Machine-learning estimates, not calculations

Crystal & Functional & Remark & Work of separation [J/m²] \\
\hline
P6$_3$/mmc MnTe(0001) deposited on R$\bar{3}$m KErS$_2$(10$\bar{1}$1) & surrogate r2SCAN+rVV10 & - & 0.61 \\
I4/mcm Ta$_2$B(101) deposited on C2/m CoGe(100) & surrogate r2SCAN+rVV10 & - & 4.36 \\
Pm-3m Ti3AlC(100) on P-43m Cu3TaSe4(100) & surrogate r2SCAN+rVV10 & this method failed a lab check: work of separation & 1.52 \\
Pm$\bar{3}$m LaZn(110) deposited on F$\bar{4}$3m TiCoSb(110) & surrogate r2SCAN+rVV10 & this method failed a lab check: work of separation & 2.42 \\
Re(0001)/C-terminated Ti$_3$AlC(111) (antiperovskite structure) & surrogate r2SCAN+rVV10 & this method has passed no lab check, and failed one on pairs that react & 5.55 \\
Pm$\bar{3}$n V$_3$Sb(110) deposited on Cmcm YGe(010) & surrogate r2SCAN+rVV10 & - & 3.35 \\
Fm$\bar{3}$m Rb$_2$Se(110) deposited on P6$_3$/mmc YSF(10$\bar{1}$0) & surrogate r2SCAN+rVV10 & - & 0.63 \\
Pm$\bar{3}$m ScF$_3$(110) deposited on Fd$\bar{3}$m Lu$_2$Ti$_2$O$_7$(110) & surrogate r2SCAN+rVV10 & - & 0.96 \\
Fm$\bar{3}$m TaN(100) deposited on P4$_1$2$_1$2 SiO$_2$(001) & surrogate r2SCAN+rVV10 & this method failed a lab check: work of separation & 2.18 \\
P4/mmm TaRu(101) deposited on P6$_3$/mmc MoTe$_2$(0001) & surrogate r2SCAN+rVV10 & this method failed a lab check: work of separation & 1.28 \\
C2/m Ga$_2$O$_3$(100) deposited on Pbca PdSe$_2$(001) & surrogate r2SCAN+rVV10 & - & 0.45 \\
P4mm BaTiO$_3$(210) deposited on I4/mmm Th$_2$N$_2$Te(103) & surrogate r2SCAN+rVV10 & - & 2.04 \\
Pm$\bar{3}$m BaSnO$_3$(110) deposited on I$\bar{4}$3d Sc$_4$C$_3$(110) & surrogate r2SCAN+rVV10 & - & 2.94 \\
La(111)/KCl(001) (rock salt structure) & surrogate r2SCAN+rVV10 & this method failed a lab check: a work of adhesion's change between two substrates & 0.43 \\
Fm$\bar{3}$m K$_2$PdCl$_6$(111) deposited on Fm$\bar{3}$m HgF$_2$(111) & surrogate r2SCAN+rVV10 & - & 0.44 \\
I4/mmm Tb$_2$O$_2$Te(103) deposited on Fm$\bar{3}$m BaF$_2$(111) & surrogate r2SCAN+rVV10 & - & 0.73 \\
Cmcm Hf$_3$AlN(010) deposited on I4/mmm Y$_2$BiO$_2$(101) & surrogate r2SCAN+rVV10 & - & 2.31 \\
C2/m TaSb$_2$(001) deposited on Pmc2$_1$ AlInN$_2$(100) [wurtzite (11-20)] & surrogate r2SCAN+rVV10 & this method failed a lab check: work of separation & 2.54 \\
Ta(110)/TaN-terminated TaN(0001) (ε-TaN structure) & surrogate r2SCAN+rVV10 & this method has passed no lab check, and failed one on pairs that react & 4.36 \\
Pnma ZrGe(110) deposited on P4/nmm HfSiS(001) & surrogate r2SCAN+rVV10 & - & 0.76 \\
Cmce CoGe2(110) on P6/mmm TaB2(10-11) & surrogate r2SCAN+rVV10 & - & 2.77 \\
P6$_3$/mmc PtSn(10$\bar{1}$0) deposited on Cmc2$_1$ Bi$_2$GeO$_5$(100) & surrogate r2SCAN+rVV10 & this method failed a lab check: work of separation & 1.16 \\
R-3 CaSnO3(10-14) on Pm-3m CsPbCl3(100) & surrogate r2SCAN+rVV10 & - & 0.93 \\
C2/m Ni$_3$Sn$_4$(001) deposited on Pm$\bar{3}$m VTc(100) & surrogate r2SCAN+rVV10 & - & 3.51 \\
Pm-3m HfRu(110) on Fm-3m Cu(111) & surrogate r2SCAN+rVV10 & - & 3.84 \\
Fd$\bar{3}$m MgSc$_2$S$_4$(100) deposited on Fm$\bar{3}$m RbBr(100) & surrogate r2SCAN+rVV10 & - & 0.3 \\
Fm-3m Ir2P(110) on Pm-3m PrCd(111) & surrogate r2SCAN+rVV10 & - & 3.38 \\
Fd-3m YNi2(110) on Im-3m Na(110) & surrogate r2SCAN+rVV10 & - & 1.3 \\
P6$_3$/mmc Ti$_2$AlN(0001) deposited on I4/mmm TiGa$_3$(001) & surrogate r2SCAN+rVV10 & - & 4.47 \\
P4/mmm NbRu(101) on I41/amd LuPO4(100) & surrogate r2SCAN+rVV10 & this method failed a lab check: work of separation & 1.16 \\
C2/m Pt$_3$Si(11$\bar{1}$) deposited on Pm$\bar{3}$m Ti$_3$AlN(100) & surrogate r2SCAN+rVV10 & - & 4.47 \\
R$\bar{3}$m Bi(0001) deposited on I4$_1$md NbP(101) & surrogate r2SCAN+rVV10 & - & 1.07 \\